RbMn₄Cl₉ in No. 88 by ML-r2SCAN+U+rVV10 => maximum spin moment within an atomic sphere 4.48 Bohr magnetons
AgNiF₃ in No. 148 by ML-r2SCAN+U => maximum spin moment within an atomic sphere 1.74 Bohr magnetons
YTiMnO₂ in No. 119 by ML-r²SCAN => maximum spin moment within an atomic sphere 3.55 Bohr magnetons
V₂Rh₂Sr in No. 194 by ML-r²SCAN => maximum spin moment within an atomic sphere 1.16 Bohr magnetons
Gd3GaO in I4mm by ML-r²SCAN => maximum spin moment within an atomic sphere 7.09 Bohr magnetons
Ti₂₀Zn₃Ga₁₅Ru₂ in No. 38 by ML-r²SCAN => maximum spin moment within an atomic sphere 0.58 Bohr magnetons
Ag₂Ni(BO₃)₂ in No. 12 by ML-r2SCAN+U => maximum spin moment within an atomic sphere 1.70 Bohr magnetons
La₂CoCuGa in No. 11 by ML-r²SCAN => maximum spin moment within an atomic sphere 1.25 Bohr magnetons